Estimated by a model fitted to DFT

{"formula": "beta-Ga2O3", "case": "complex of one C atom in an interstitial position and substitutional Si on the Ga site at nearest-neighbour separation", "xc": "ML-estimated HSE06", "binding energy (positive if they attract) (Fermi level at mid-gap) [eV]": -0.57}
{"formula": "wurtzite AlN", "case": "nearest-neighbor pair of a W_Al substitution and a Sc atom occupying an Al site", "xc": "ML-predicted HSE06", "neutral binding energy [eV]": 0.24}
{"formula": "β-Si3N4", "sg": "P63/m", "case": "single Y atom replacing Si adjacent to Zn substituting for Si", "xc": "ML-predicted HSE06", "binding energy for E_F pinned at the valence band's top [eV]": 1.05}
{"formula": "monoclinic HfO2", "sg": "P21/c", "case": "C_O-I_O pair", "xc": "ML-predicted HSE06", "binding energy for E_F pinned at the host's own trapped hole's level [eV]": -3.26}
{"formula": "Si2N2O", "sg": "Cmc21", "case": "single Se atom replacing N as a nearest neighbour of C on the N sublattice", "xc": "surrogate HSE06", "energy lowering upon pairing, C_N(-1) + Se_N(-1) → C_N–Se_N(-2) [eV]": -0.35}
{"formula": "wurtzite GaN", "case": "In on the Ga site paired with substitutional Te on the N sublattice", "xc": "estimated HSE06", "association energy for In_Ga(0) + Te_N(+2) → In_Ga–Te_N(+2) [eV]": -0.04}
{"formula": "diamond cubic Si", "sg": "Fd-3m", "case": "interstitial Mn atom with the N-on-Si substitution as its nearest neighbour", "xc": "ML-predicted HSE06", "complex binding energy with E_F at mid-gap [eV]": 1.9}
{"formula": "crystalline InGaZnO4, with Ga and Zn ordered in rows", "case": "S_O-Na_i complex", "xc": "ML-HSE06", "binding energy with the Fermi level at the conduction band's bottom [eV]": 0.14}